Machine-learning estimates:

According to ML-r2SCAN+rVV10, glassy La36.2Na6.4O57.4 (remark: a learned potential made the glass) has an E of 69 GPa.

At the ML-HSE06 level, MgAlGe3BiS10 (space group C2/m) shows an ε_∞ of 5.7.

At the ML-r2SCAN level, Sr3Ir2O9 (space group R-3) (at 300 K) shows a κ_lat without phonon-isotope scattering of 1.4 W m⁻¹ K⁻¹.

At the ML-r2SCAN level, Ta2MgCa3Li6N8 (space group P1) shows a high-frequency dielectric constant ε_∞ (r2SCAN) of 5.0.

According to ML-r2SCAN, a crystalline W3HfC4/amorphous ZrO2 gate stack, with 4.5 O/nm² at the interface (remark: a learned potential made the glass) has an ideal work of separation with unrelaxed surfaces of 3.5 J/m².

According to ML-r2SCAN+U, Ni2Sr7BaTe3O7 (space group P21/m) has an electron effective mass m* of 8 m0.

According to an ML model of a learned potential, glassy GeAsSe (atomic ratio Ge:As:Se = 16:24:60) has a volumetric mass density of 4.1 g/cm3.

According to ML-r2SCAN+rVV10 with HSE06 band edges, Er on Ge's site in Ge2SSe (space group Pm) (in the growth that favours it most) (remark: further charges may be stable) has a defect formation energy at mid-gap of 1.5 eV.